Note: every value here is a machine-learned estimate of the named method's result; none was calculated or measured. Some random noise has been added.

If you need the defect-pair binding energy (all species neutral, positive for attraction) for one Ta atom adsorbed on the sheet next to a single Ag adatom in ML MoS₂, estimated hybrid DFT (HSE06) gives 1.00 eV.
We consider an interstitial Au atom next to an interstitial Ag atom in aluminum nitride, for which the estimated hybrid DFT (HSE06) Eb for neutral defects (energy cost of separating the pair) is about 3.9 eV.
If you need the binding energy (positive if they attract) (between neutral defects) for O on As's site next to P on Ga's site in zinc-blende GaAs (F-43m), estimated hybrid DFT (HSE06) gives 1.3 eV.
Note that the estimated hybrid DFT (HSE06) Eb (> 0 is attractive) for neutral defects for an Ag atom occupying a Si lattice site complexed with a Si vacancy (Ag_{Si}–V_{Si}) in β-N4Si3 (No. 176) is 3.5 eV.
The value we adopt for the estimated hybrid DFT (HSE06) neutral-pair binding energy of the nearest-neighbour pair of the Ni adatom and a single C atom replacing Mo in ML MoTe₂ is about 2.3 eV.
